Machine-learning estimates, not calculations

| formula | method | remark | work of separation [J/m²] |
|---|---|---|---|
| P6/mmm LaGa2(10-11) on P-3m1 Cs2PtC2(10-10) | estimated r2SCAN+rVV10 | this method failed a lab check: work of separation | 0.45 |
| B-terminated molybdenum diboride (0001) with a lanthanum (111) overlayer | estimated r2SCAN+rVV10 | this method has passed no lab check, and failed one on pairs that react | 3.9 |
| α-Pt₂Si (101)/spinel zinc rhodium oxide (110) stack | estimated r2SCAN+rVV10 | this method failed a lab check: work of separation | 2.14 |
| trigonal titanium disulfide (0001)/zircon-type hafnium silicate (100) stack | estimated r2SCAN+rVV10 | - | 0.32 |
| cubic MgAu (110)/hexagonal Zr₅Si₃ (101̄1) stack | estimated r2SCAN+rVV10 | - | 2.32 |
| Fm-3m LaS(100) on Fm-3m PbTe(100) | estimated r2SCAN+rVV10 | this method failed a lab check: work of separation | 0.83 |
| tantalum nitride (101̄0) (P6̄2m)/orthorhombic trinickel boride (010) stack | estimated r2SCAN+rVV10 | - | 4.47 |
| cubic rubidium selenide (111)/spinel magnesium orthogermanate (111) stack | estimated r2SCAN+rVV10 | - | 1.44 |
| Fm-3m NdSb(100) on Fm-3m RbBr(100) | estimated r2SCAN+rVV10 | this method failed a lab check: work of separation | 0.21 |
| hexagonal magnesium (0001)/tetragonal dizirconium silicide (101) stack | estimated r2SCAN+rVV10 | - | 1.94 |
| bcc sodium (110)/tetragonal Nb₂₁S₈ (110) stack | estimated r2SCAN+rVV10 | - | 1.2 |
| boron oxide (011̄1) with a cobalt (0001) overlayer | estimated r2SCAN+rVV10 | this method failed a lab check: a work of adhesion's change between two substrates | 0.57 |